Estimated by a model fitted to DFT

Calculations on the Cl<sub>O</sub>-Y<sub>Ga</sub> associate in monoclinic gallium oxide with surrogate HSE06 yield a pair binding energy ((Cl<sub>O</sub>-Y<sub>Ga</sub>)<sup>•</sup> formed from Cl<sub>O</sub><sup>•</sup> + Y<sub>Ga</sub><sup>×</sup>, energy released on pairing) of -0.15 eV.
With ML-predicted HSE06, we obtain for F on O's site next to interstitial Mn in bixbyite In2O3 [Ia-3] a pair binding energy ((F<sub>O</sub>-Mn<sub>i</sub>)<sup>•••</sup> formed from F<sub>O</sub><sup>•</sup> + Mn<sub>i</sub><sup>••</sup>, energy released on pairing) of -0.71 eV.
With ML-predicted HSE06, we obtain for the F<sub>N</sub>-Ga<sub>i</sub> associate in wurtzite gallium nitride a pair binding energy ((F<sub>N</sub>-Ga<sub>i</sub>)′ formed from F<sub>N</sub><sup>×</sup> + Ga<sub>i</sub><sup>•</sup> + 2 e⁻, energy released on pairing) of 2.03 eV.
Calculations on C on Al's site next to Nb on Al's site in α-Al2O3 [R-3c] with ML-HSE06 yield a pair binding energy ((C<sub>Al</sub>-Nb<sub>Al</sub>)′′ formed from C<sub>Al</sub>′′ + Nb<sub>Al</sub><sup>×</sup>, energy released on pairing) of 2.6 eV.
Calculations on P on C's site next to interstitial Na in 3C-SiC [F-43m] with surrogate HSE06 yield a pair binding energy (Fermi energy at the valence band edge, energy released on pairing) of -0.34 eV.
Calculations on the Ga<sub>O</sub>-P<sub>Zr</sub> associate in monoclinic HZO [Pc] (ordered alloy phase) with ML-HSE06 yield a pair binding energy ((Ga<sub>O</sub>-P<sub>Zr</sub>)<sup>••••••</sup> formed from Ga<sub>O</sub><sup>•••••</sup> + P<sub>Zr</sub><sup>•</sup>, energy released on pairing) of 1.2 eV.
Calculations on the F<sub>O</sub>-Na<sub>La</sub> associate in hexagonal lanthanum oxide [P-3m1] with surrogate HSE06 yield a pair binding energy ((F<sub>O</sub>-Na<sub>La</sub>)′′′ formed from F<sub>O</sub>′ + Na<sub>La</sub>′′, energy released on pairing) of 0.16 eV.
With ML-estimated HSE06, we obtain for the Lu<sub>Hf</sub>-Si<sub>Hf</sub> associate in ferroelectric orthorhombic hafnium oxide a pair binding energy (neutral defects, energy released on pairing) of 0.79 eV.
Calculations on the O<sub>F</sub>-Sn<sub>Ca</sub> associate in cubic calcium fluoride [Fm-3m] with ML-predicted HSE06 yield a pair binding energy (neutral defects, energy released on pairing) of 2.25 eV.
Calculations on the Cu<sub>W</sub>-Ge<sub>W</sub> associate in 2H-tungsten disulfide [P6<sub>3</sub>/mmc] with ML-estimated HSE06 yield a pair binding energy ((Cu<sub>W</sub>-Ge<sub>W</sub>)′′′ formed from Cu<sub>W</sub>′ + Ge<sub>W</sub>′′, energy released on pairing) of -0.43 eV.
With ML-HSE06, we obtain for the Ta<sub>Ge</sub>-Ti<sub>Ge</sub> associate in alpha-quartz germanium dioxide a pair binding energy ((Ta<sub>Ge</sub>-Ti<sub>Ge</sub>)<sup>×</sup> formed from Ta<sub>Ge</sub><sup>×</sup> + Ti<sub>Ge</sub><sup>×</sup>, energy released on pairing) of 0.23 eV.
With estimated HSE06, we obtain for the Ge<sub>Al</sub>-Sn<sub>Al</sub> associate in wurtzite aluminum nitride [P6<sub>3</sub>mc] a pair binding energy (neutral defects, energy released on pairing) of 1.58 eV.
With estimated HSE06, we obtain for the F<sub>O</sub>-Zr<sub>Mg</sub> associate in periclase (magnesium oxide) a pair binding energy ((F<sub>O</sub>-Zr<sub>Mg</sub>)<sup>••</sup> formed from F<sub>O</sub><sup>•</sup> + Zr<sub>Mg</sub><sup>•</sup>, energy released on pairing) of -0.48 eV.
With ML-predicted HSE06, we obtain for the Cu<sub>Sc</sub>-La<sub>Sc</sub> associate in cubic scandium oxide a pair binding energy ((Cu<sub>Sc</sub>-La<sub>Sc</sub>)<sup>×</sup> formed from Cu<sub>Sc</sub><sup>×</sup> + La<sub>Sc</sub><sup>×</sup>, energy released on pairing) of 0.6 eV.
Calculations on Te on O's site next to Zn on Si's site in alpha-quartz SiO2 [P3221] with estimated HSE06 yield a pair binding energy ((Te<sub>O</sub>-Zn<sub>Si</sub>)<sup>••</sup> formed from Te<sub>O</sub><sup>••</sup> + Zn<sub>Si</sub><sup>×</sup>, energy released on pairing) of 6.15 eV.
Calculations on interstitial Cu next to interstitial Li in diamond cubic Si [Fd-3m] with ML-HSE06 yield a pair binding energy (neutral defects, energy released on pairing) of 0.41 eV.